Estimates for ideal, clean interfaces

Task: estimate the ML-r2SCAN+rVV10 result for Cu(111) on Mo2C(110) (ζ-Fe2N structure) (remark: this method has passed no lab check, and failed one on pairs that react).
Answer: work of interfacial separation per unit area 3.34 J/m2

Q: What does ML-r2SCAN+rVV10 give for TmTl(100) [Pm-3m]/LaPd3(100) [Pm-3m]?
A: The interface separation energy is 3.58 J/m2.

Q: What does ML-r2SCAN+rVV10 give for HfSiS(001) [P4/nmm]/NaCl(100) [Fm-3m] (remark: this method failed a lab check: work of separation)?
A: The interface separation energy is 0.23 J/m2.

Q: What does ML-r2SCAN+rVV10 give for Pd2Si(11-21) [P-62m]/La10Si8O3(10-10) [P6/mmm]?
A: The interface separation energy is 2.56 J/m2.

Q: What does ML-r2SCAN+rVV10 give for Ca4Bi2O(001) [I4/mmm]/CaHBr(001) [P4/nmm]?
A: The interface separation energy is 0.19 J/m2.

Q: What does ML-r2SCAN+rVV10 give for Fm-3m CoSi2(111) on P-3m1 Ta2C(01-11)?
A: The interface separation energy is 3.36 J/m2.

Q: What does ML-r2SCAN+rVV10 give for P-3m1 PdTe2(0001) on Fd-3m YIr2(111)?
A: The interface separation energy is 2.4 J/m2.

Q: What does ML-r2SCAN+rVV10 give for ZrN(100) [Fm-3m]/KrF2(112) [I4/mmm] (remark: this method failed a lab check: work of separation)?
A: The interface separation energy is 5.25 J/m2.